* TiZn<sub>3</sub>/InGaAs<sub>2</sub> (110) stack: ML-r2SCAN interfacial energy 0.6 J m-2
* Au2Bi on 3C-SiC(001): ML-r2SCAN interfacial energy 1.0 J m-2
* Fe/O-terminated diamond (110) stack: ML-r2SCAN interfacial energy 1.8 J m-2
* MoIr<sub>3</sub>/4H-SiC (000-1) stack: ML-r2SCAN interfacial energy 0.8 J m-2
* Rh on β-Ga2O3(001): ML-r2SCAN interfacial energy 2.3 J m-2
* NbPt<sub>2</sub>/AlP (110) stack: ML-r2SCAN interfacial energy 0.9 J m-2
* NiSi/GaN (0001) stack: ML-r2SCAN interfacial energy 1.3 J m-2
* ScB<sub>12</sub>/AlGaN<sub>2</sub> (000-1) stack: ML-r2SCAN interfacial energy 0.4 J m-2
* Au2Pb on Cd2SeTe(110): ML-r2SCAN interfacial energy 0.3 J m-2
* TiSe on β-Ga2O3(001): ML-r2SCAN interfacial energy -2.1 J m-2
* YAs/GaN (10-10) stack: ML-r2SCAN interfacial energy 1.5 J m-2
* V<sub>3</sub>Rh/GaN (0001) stack: ML-r2SCAN interfacial energy 1.1 J m-2